| crystal | space group | case | functional | remark | result |
|---|---|---|---|---|---|
| Re₃B₂ | P4/mbm | - | ML-r2SCAN | - | compression modulus 367 GPa |
| Cs₂BiCu₃F₁₁ | Pm | - | ML-r2SCAN+U | - | compression modulus 39.4 GPa |
| PdSnF₆ | R-3 | - | ML-r2SCAN | - | predicted bandgap 2.40 eV |
| rhombohedral Al₂O₃(0001) contacted by tetragonal Ta₅Si₃(101) | - | - | ML-r2SCAN+rVV10 with HSE06 band edges | this method failed a lab check | Ec − EF at the interface 3.97 eV |
| Ag5Y4Si4O16F | I-4 | (211) surface | ML-r2SCAN | - | surface energy 1.04 J/m^2 |
| tetragonal W₅Si₃(110) on top of α-Cr₂O₃(0001) | - | - | ML-r2SCAN+rVV10 | this method failed a lab check | work of separation (WoS) 2.26 J/m^2 |
| cubic BP(110)/hexagonal WSe₂(0001) interface | - | - | ML-r2SCAN+rVV10 with HSE06 band edges | - | valence band offset of BP with respect to WSe₂ -0.75 eV |
| a-As₁₁Ge₁₆S₃₈Te₃₅ | - | - | ML-HSE06 | a learned potential made the glass | predicted electronic gap not counting tail states 1.88 eV |
| YRh₂ on an AlN(0001) substrate | - | - | ML-r2SCAN with HSE06 band edges | this method failed a lab check | Ec − EF at the interface 3.09 eV |
| Pnma Sr2Ge(100) on Pna21 BeSiN2(010) | - | - | ML-r2SCAN+rVV10 | this method failed a lab check | work of separation (WoS) 1.41 J/m^2 |
| Sr6Zn4Co10P10C5 | R-3m | (11-23) surface | ML-r2SCAN | - | surface energy 1.08 J/m^2 |
| SmPd₅Ag₂ | I4/mmm | - | ML-r2SCAN | - | compression modulus 135 GPa |
| ZrSn₂ | P6₂22 | (10-11)-oriented surface | ML-PBEsol | - | WF 4.28 eV |
| perovskite YScO₃(100) on top of trigonal La₂O₃(0001) | - | - | ML-r2SCAN+rVV10 | this method failed a lab check | work of separation (WoS) 1.83 J/m^2 |
| Sc₃SnBe | Pm-3m | - | ML-r2SCAN+rVV10 | - | compression modulus 76 GPa |
| YWN₃ | C2/c | Va_N | ML-DD-RSH-CAM | further charges may be stable | transition level ε(+1/0) measured from the VBM 2.92 eV |